LiFe$_{3}$S$_{2}$O$_{14}$H$_{6}$ (R$\bar{3}$m, rhombohedral) was studied in ML-r2SCAN+U, where its energy separation to the next conduction band of the same spin equals 0.03 eV.

Within ML-r2SCAN+U, NiMg$_{3}$La$_{8}$Ba$_{4}$O$_{20}$ (C2, monoclinic) is found to have an energy separation to the next conduction band of the same spin of 0.21 eV.